Estimated by a model fitted to DFT

Task: estimate the estimated HSE06 result for the nearest-neighbour pair of the H interstitial and the Sc_Si substitutional defect in 4H-SiC.
Answer: binding energy evaluated at mid-gap 1.69 eV

Task: estimate the ML-predicted HSE06 result for the O_i defect paired with one Li atom in place of a host Al atom at nearest-neighbour distance in α-Al2O3.
Answer: binding energy (positive if they attract) (Li_Al(-2) + O_i(0) → Li_Al–O_i(-2)) 0.63 eV

Task: estimate the ML-HSE06 result for one In atom in place of a host Al atom in the first coordination shell of Y substituting for Al in wurtzite AlN [P63mc] (remark: shallow levels aren't counted).
Answer: transition level above valence band (+1/0) 0.13 eV

Task: estimate the surrogate HSE06 result for Ag on Ga's site next to interstitial N in β-Ga2O3.
Answer: pair binding energy (Ag_Ga(+1) + N_i(+2) → Ag_Ga–N_i(+3)) 0.38 eV

Q: What does estimated HSE06 give for Re occupying one Hf site paired with Mo occupying one Hf site at nearest-neighbour distance in HfO2 [Pca21]?
A: The binding energy (positive if they attract) (Fermi level at the host's own trapped hole's level) is -0.81 eV.

Task: estimate the ML-predicted HSE06 result for La on the Hf sublattice immediately neighbouring Li on the Zr sublattice in HfZrO4 [Pc] (an ordered alloy) (remark: shallow levels aren't counted).
Answer: distance of the +2/+1 level below the conduction band 5.11 eV

Task: estimate the estimated HSE06 result for the Si_Zn-Sr_Zn pair in zinc-blende ZnS [F-43m] (remark: shallow levels aren't counted).
Answer: (+2/0) level measured from the valence band maximum 2.41 eV

Q: What does surrogate HSE06 give for a complex of aluminum in place of one indium atom and copper on the indium site in bixbyite In2O3?
A: The binding energy (positive if they attract) (Al_In(0) + Cu_In(0) → Al_In–Cu_In(0)) is 0.17 eV.